Read every value below as a machine-learned estimate of what the stated method would give, not as a calculation or measurement. Some random noise has been added.

Estimated work of separation after relaxation for the interface between Fe(110) and Co-ended CoSi(111) containing nitrogen at a dose of 1.1e15 cm^-2 (remark: this method has passed no lab check, and failed one on pairs that react) (surrogate r2SCAN+rVV10): 2.2 J m⁻².
Going by surrogate r²SCAN, the segregation energy per atom (most stable interface position minus a position inside the semiconductor) for one ruthenium atom in an interstitial position at the Ta<sub>2</sub>Ni/Si(100) interface (remark: an idealized interface) should be -2.19 eV.
In this work, the binding energy (positive if they attract) (between neutral defects) for Si on N's site next to interstitial Pt in h-BN (P63/mmc) at the surrogate HSE06 level is 4.8 eV.
Surrogate r²SCAN | an extra sodium atom between lattice sites at the junction of NiZn (relaxed from COD 1538139) and Si(100) (remark: an idealized interface) | interfacial segregation energy (energy at the preferred interface site, taking the semiconductor interior as zero) | -1.34 eV
Density functional theory with surrogate r²SCAN puts the segregation energy for substitutional tin at the junction of a-ScTaO<sub>4</sub> and SiGe(100) (remark: an idealized interface; a learned potential made the glass) at -0.17 eV.
Estimated relaxed interfacial work of separation for an overlayer of Ag(001) on corundum-structured In<sub>2</sub>O<sub>3</sub>(0001) with chlorine at a dose of 3.2e14 cm^-2 at the buried interface (remark: not checked against measurements) (surrogate r²SCAN): 0.2 J m⁻².
The surrogate r²SCAN functional places the dopant segregation energy for an interstitial carbon atom at the interface of Si(100) with an overlayer of ZrRh<sub>3</sub> (remark: an idealized interface) at about -2.4 eV.
Q: What is the surrogate r2SCAN+rVV10 relaxed separation work for the Pt(111)-on-α-cristobalite-structured SiO<sub>2</sub>(101) interface carrying oxygen at 1/3 monolayer coverage (remark: this method failed a lab check: a work of adhesion's change between two substrates)? A: about 0.4 J m⁻².
For a layer of Ag(001) on a substrate of TiC(001) with magnesium at 6.7 atoms per nm² sandwiched between them (remark: not checked against measurements), the film-substrate work of separation (including relaxation, with the impurity remaining on the surface where it is more stable) expected from surrogate r²SCAN is 1.57 J m⁻².
Surrogate r²SCAN | TaGe<sub>2</sub> on Si(100) with a single boron interstitial at the interface (remark: an idealized interface) | segregation energy per dopant atom | -3.41 eV
Surrogate r²SCAN separation energy per unit area (after relaxation, impurity kept on the side that minimizes the energy) for the Ag(111)/B-ended HfB<sub>2</sub>(0001) junction incorporating chlorine at a dose of 5.0e14 cm^-2 (remark: not checked against measurements): about 0.6 J m⁻².
Surrogate HSE06 puts the binding energy (positive if they attract) (between neutral defects) for a Be–Nb defect pair (BeSi–NbGe) in zincblende SiGe (ordered alloy phase) at 1.6 eV.
According to surrogate HSE06, the pair binding energy (neutral defects, positive = bound) for Se on O's site next to interstitial vanadium in monoclinic ZrO2 (P21/c) equals 0.2 eV.
Q: What is the surrogate HSE06 binding energy (positive if they attract) (between neutral defects) for the Sn_Ge–Cr_Ge pair in zinc-blende Si0.5Ge0.5 (F-43m, an ordered alloy)? A: 0.3 eV.
